According to ML-RPBE, the (1 1 1) face of cubic Sn5Tl3Y12TeS6 (Fm-3m) has a RPBE adsorption energy of N of -0.56 eV.

According to an ML model of the study of adsorption in HSE06 (starting from r²SCAN's structures), the (1 1 0) face of orthorhombic SrCuS2 (strontium copper sulfide) (Cmcm) has an adsorption energy E_ads of H at the HSE06 level of -0.25 eV.

At the ML-RPBE level, the (01-11) surface of Sr8Ni7H24 (P-3m1) shows an E_ads of COOH (RPBE) of -1.04 eV.

According to ML-BEEF-vdW, on RPBE's structures, the (10-10) surface of LiSc4B4O2N (P-3m1) has a ΔE_ads of H* (DFT, BEEF-vdW) of -0.78 eV.

According to ML-RPBE, the (1 1 0) face of orthorhombic ordered Ta0.5Nb0.5Ga (Pmc21) has a RPBE adsorption energy of H of -0.51 eV.

At the ML-RPBE level, the (001) surface of LuSI (Pmmn) shows an E_ads of CH3 (RPBE) of 2.28 eV.

According to an ML model of the study of adsorption in HSE06 (starting from r²SCAN's structures), the (11-20) face of trigonal ZrPb2O6 (zirconium lead oxide) (P-31m) has an adsorption energy E_ads of H at the HSE06 level of -1.94 eV.

According to ML-RPBE, the (11-21) face of hexagonal ZnTi4C2S (P-6m2) has an E_ads of CO (RPBE) of -2.26 eV.

According to ML-RPBE, the (112) surface of Sn3Sb5As2Rh12Au8 (I4/mmm) has a RPBE adsorption energy of H of -0.28 eV.

At the ML-DFT (r2SCAN) level, the (210) surface of YPtSi (Pnma) shows a carbon adsorption energy calculated with the r²SCAN functional of 2.61 eV.

According to ML-RPBE, the (10-10) face of hexagonal Fe6SnAs (iron tin arsenide) (P-6m2) has an E_ads of OH (RPBE) of -0.07 eV.

According to ML-DFT (r2SCAN), the (0001) face of hexagonal Ba-Pb compound Ba5Pb3 (P63/mcm) has a hydrogen adsorption energy calculated with the r²SCAN functional of -0.48 eV.

According to ML-BEEF-vdW, on RPBE's structures, the (1 1 1) face of cubic Pt-W compound Pt3W (Pm-3m) has an OH adsorption energy (BEEF-vdW) of -0.71 eV.

According to ML-DFT (r2SCAN), the (0 0 1) face of triclinic Hf-Sc-Ga-Ir compound Hf5ScGa2Ir3 (P1) has an adsorption energy of OOH calculated with the r²SCAN functional of 1.47 eV.

According to an ML model of the study of adsorption in HSE06+D4 (starting from r²SCAN+rVV10's structures), the (0001) face of rhombohedral K4AuSe (potassium gold selenide) (R-3m) has an E_ads of CO (HSE06+D4) of -0.25 eV.

At the ML-RPBE level, the (110) surface of CoTe6Se14N3 (C2/c) shows a RPBE adsorption energy of H of 0.16 eV.